# ML estimates (not calculations)

InSb$_3$(PO$_4$)$_6$ (space group Pc) by ML-r2SCANh (remark: without LO-TO splitting) => top optical phonon 1302 cm⁻¹